Learned estimates of DFT results for known or invented materials (not first-principles results).

| Compound | Theory | Remark | Ec − EF at the interface [eV] |
|---|---|---|---|
| ZrTe₂/monolayer GaS | ML-r2SCAN+rVV10 with HSE06 band edges | this method failed a lab check | 1.41 |
| MoSi₂(110)/monolayer MoSSe (S side down) | ML-r2SCAN+rVV10 with HSE06 band edges | this method failed a lab check | 0.38 |
| Ca₂N/monolayer HfS₂ | ML-r2SCAN+rVV10 with HSE06 band edges | this method failed a lab check | 0.17 |
| Cu₃Au(111)/monolayer MoSe₂ | ML-r2SCAN+rVV10 with HSE06 band edges | this method failed a lab check | 0.63 |
| Bi(0001)/monolayer antimonene | ML-r2SCAN+rVV10 with HSE06 band edges | this method failed a lab check | 0.56 |
| monolayer GeSe on MoSi2(110) | ML-r2SCAN+rVV10 with HSE06 band edges | this method failed a lab check | 0.76 |
| Re(10-10)/monolayer GeSe | ML-r2SCAN+rVV10 with HSE06 band edges | this method failed a lab check | 0.81 |
| Os(0001)/monolayer PbI₂ | ML-r2SCAN+rVV10 with HSE06 band edges | this method failed a lab check | 0.24 |
| monolayer Bi2Te3 on Pt(100) | ML-r2SCAN+rVV10 with HSE06 band edges | this method failed a lab check | -0.44 |
| Ti₂CCl₂/monolayer BiOBr | ML-r2SCAN+rVV10 with HSE06 band edges | this method failed a lab check | -0.09 |
| monolayer HfS2 on Tl(0001) | ML-r2SCAN+rVV10 with HSE06 band edges | this method failed a lab check | 0.23 |
| Ti₂CCl₂/monolayer SnS₂ | ML-r2SCAN+rVV10 with HSE06 band edges | this method failed a lab check | 0.25 |
| PtTe₂/monolayer MoTe₂ | ML-r2SCAN+rVV10 with HSE06 band edges | this method failed a lab check | 0.62 |
| Ti₃C₂Cl₂/monolayer InSe | ML-r2SCAN+rVV10 with HSE06 band edges | this method failed a lab check | 0.56 |
| monolayer α-In2Se3 (octahedral In down) on ZrTe2 | ML-r2SCAN+rVV10 with HSE06 band edges | this method failed a lab check | -0.11 |
| TaC(100)/monolayer HfS₂ | ML-r2SCAN+rVV10 with HSE06 band edges | this method failed a lab check | 0.25 |